# Output of a DFT surrogate for real and hypothetical materials (not first-principles results)

At the ML-r²SCAN+rVV10 and r²SCAN level, InS (R-3m) shows a frequency of the most intense IR-active phonon of 239 1/cm. According to ML-r2SCAN, AgLuU2O8 (C2/c) has a frequency of the most intense IR-active phonon of 504 1/cm. At the ML-r2SCAN level, NaSn2(AsO4)3 (#148) shows a frequency of the most intense IR-active phonon of 857 1/cm. At the ML-r²SCAN and HSE06 level, Ba2PtIrO6 (C2/m) shows a frequency of the most intense IR-active phonon of 624 1/cm. According to ML-r2SCAN, Na2LuScCr2W2O16 (#2) has a frequency of the most intense IR-active phonon of 822 1/cm. According to ML-r²SCAN+rVV10 and PBEsol+U, CdFeIn4S8 (#8) has a frequency of the most intense IR-active phonon of 232 1/cm. According to ML-r²SCAN+rVV10 and r²SCAN, ordered ZnTe0.8S0.2 (#160) has a frequency of the most intense IR-active phonon of 224 1/cm. According to ML-r2SCAN, Ca8TlGa7O20 (#62) has a frequency of the most intense IR-active phonon of 409 1/cm.